Surrogate-model predictions

ScSi(111) on Mo3B2(110) / ML-predicted r²SCAN+rVV10 / work of separation (WoS): 4.1 J m⁻²
YCu5(0001) on Ti2C(100) / ML-predicted r²SCAN+rVV10 / work of separation (WoS): 2.9 J m⁻²
NiSi(011) on As(0001) / ML-predicted r²SCAN+rVV10 / work of separation (WoS): 1 J m⁻²
PdGa(111) on Hf2N2S(0001) / ML-predicted r²SCAN+rVV10 (remark: this method failed a lab check: work of separation) / work of separation (WoS): 1.6 J m⁻²
Fm-3m Cu(110) on Fd-3m MgRh2O4(110) / ML-predicted r²SCAN+rVV10 (remark: this method failed a lab check: work of separation) / work of separation (WoS): 2.8 J m⁻²
RbBr(110) on RuSb2(101) / ML-predicted r²SCAN+rVV10 / work of separation (WoS): 0.4 J m⁻²
MgB2(0001) on LiCl(100) / ML-predicted r²SCAN+rVV10 (remark: this method failed a lab check: work of separation) / work of separation (WoS): 0.3 J m⁻²
β-W(110) on Cu3Al(001) / ML-predicted r²SCAN+rVV10 / work of separation (WoS): 4 J m⁻²
ZrTe2(0001) on InTe(110) / ML-predicted r²SCAN+rVV10 / work of separation (WoS): 0.4 J m⁻²
KDyS2(0001) on Ba2SnO4(001) / ML-predicted r²SCAN+rVV10 / work of separation (WoS): 0.4 J m⁻²
Al(001) bonded to BaF2(111) (fluorite structure) / ML-predicted r²SCAN+rVV10 (remark: this method failed a lab check: a work of adhesion's change between two substrates) / interfacial cleavage energy: 0.5 J m⁻²
Sr(111) bonded to Mo2N(101) (anti-anatase structure) / ML-predicted r²SCAN+rVV10 (remark: this method has passed no lab check, and failed one on pairs that react) / interfacial cleavage energy: 2.5 J m⁻²
NbAs2(001) on tetragonal HfO2(101) / ML-predicted r²SCAN+rVV10 (remark: this method failed a lab check: work of separation) / work of separation (WoS): 1.4 J m⁻²
ThTe(100) on Sb2Se3(100) / ML-predicted r²SCAN+rVV10 (remark: this method failed a lab check: work of separation) / work of separation (WoS): 3.4 J m⁻²
MgGeAs2(001) on rhombohedral BaTiO3(11-20) / ML-predicted r²SCAN+rVV10 / work of separation (WoS): 1.1 J m⁻²
Au(111) bonded to HfO2(001) (baddeleyite structure) / ML-predicted r²SCAN+rVV10 (remark: this method failed a lab check: a work of adhesion's change between two substrates) / interfacial cleavage energy: 0.8 J m⁻²
MgF2(110) on LiH(100) / ML-predicted r²SCAN+rVV10 / work of separation (WoS): 0.7 J m⁻²
Cr(100) on SrPd2(111) / ML-predicted r²SCAN+rVV10 / work of separation (WoS): 2 J m⁻²
LaZn(110) on Fe(110) / ML-predicted r²SCAN+rVV10 / work of separation (WoS): 3.1 J m⁻²
β-W(111) on NiAs(10-11) / ML-predicted r²SCAN+rVV10 / work of separation (WoS): 4.4 J m⁻²
Pnma IrGe(001) on Fm-3m RbI(100) / ML-predicted r²SCAN+rVV10 (remark: this method failed a lab check: work of separation) / work of separation (WoS): 0.4 J m⁻²
HgCdO2(11-1) on BAs(100) / ML-predicted r²SCAN+rVV10 / work of separation (WoS): 2.4 J m⁻²
OsAl2(101) on cubic ZrO2(110) / ML-predicted r²SCAN+rVV10 / work of separation (WoS): 2.1 J m⁻²
Sr(001) bonded to YF3(010) (β-YF3 structure) / ML-predicted r²SCAN+rVV10 (remark: this method failed a lab check: a work of adhesion's change between two substrates) / interfacial cleavage energy: 0.5 J m⁻²